Neural-network predictions for possibly hypothetical materials (not simulated directly).

Crystal, Space group, System, Functional, Ionization potential (IP) [eV]
YGaAsP, P-1, "(10-4) face, from the bulk band edges", ML-DFT-HSE06, 4.63
NaLa2SbO6, P21/c, "(10-1) face, from the bulk band edges", ML-DFT-r2SCAN, 6.01
Ba7Ga3At2H21, P4/mbm, "(310) face, from the bulk band edges", ML-DFT-HSE06, 5.20
ordered Ba0.5Sr0.5As, P-62m, "(10-10) face, from the bulk band edges", ML-DFT-HSE06, 3.16
LiSrAgSiS4, I-4, "(102) face, from the bulk band edges", ML-DFT-r2SCAN, 5.06
Bi3SbSe6, P21/m, "(100) face, from the bulk band edges", ML-DFT-HSE06, 5.36
MgTiAsP, Cc, "(010) face, from the bulk band edges", ML-DFT-r2SCAN, 5.12
Cs2NaInF6, R-3m, "(01-12) face, from the bulk band edges", ML-r²SCAN+U, 7.28
RbAgHgCl4, P21/m, "(001) face, from the bulk band edges", ML-DFT-HSE06, 6.37
AgZn2IrO6, P21/c, "(10-2) face, from the bulk band edges", ML-DFT-r2SCAN, 6.04
Ba2Y2O2Se3, C2/m, "(31-1) face, from the bulk band edges", ML-r²SCAN+rVV10, 4.63
BST 50/50 (BaSrTi2O6), Fm-3m, "(110) face, from the bulk band edges", ML-r²SCAN+rVV10, 6.31